This document contains no calculations or measurements, only machine-learned estimates of what each named method would give. Some random noise has been added.

The surrogate r2SCAN data give the relaxed work of adhesion for the Cr(110)/VC(001) (rock salt structure) junction incorporating a sheet density of 1.0e15 Cl atoms per cm² (remark: not checked against measurements) as about 0.06 J/m².
For the work of adhesion (energy per area to part the interface into relaxed surfaces, leaving the impurity where the energy is lower) of a layer of RuAl(110) on a substrate of rock salt-type NaCl(110) with F at 2/3 monolayer coverage sandwiched between them (remark: not checked against measurements), surrogate r2SCAN yields 0.2 J/m2.
Surrogate r2SCAN+rVV10 puts the work of separation for a film of TiN(001) on TiO2(100) (rutile structure) with 0.40 ML of B at the interface (remark: this method failed a lab check: a work of adhesion's change between two substrates) at 1.09 J/m².
The table lists the surrogate r2SCAN+rVV10 relaxed separation work (lower of the values for leaving the impurity on the film or on the substrate) for TaN(10-11) (ε-TaN structure) covered first with Cr at a coverage of 0.83 ML and then with Sn(100) (remark: this method has passed no lab check, and failed one on pairs that react) as about 3.2 J/m2.
Question: For Pb(001) on Mo2C(111) (ζ-Fe2N structure) with 4.8 Cr atoms per square nanometre trapped beneath the film (remark: this method has passed no lab check, and failed one on pairs that react), what is the relaxed work of separation (impurity left on the energetically preferred surface) in surrogate r2SCAN+rVV10? Answer: 2.5 J/m2.
If you need the relaxed separation work (lower of the values for leaving the impurity on the film or on the substrate) for the Os(0001)/Ga2O3(100) (β-gallia structure) stack with 0.19 ML of Al between the layers (remark: this method failed a lab check: a work of adhesion's change between two substrates), surrogate r2SCAN+rVV10 gives about 1.62 J/m².
The surrogate r2SCAN number for the relaxed separation work of the La(111)/TiN(001) (rock salt structure) interface after the addition of 0.94 ML of N (remark: not checked against measurements) is 0.60 J/m².
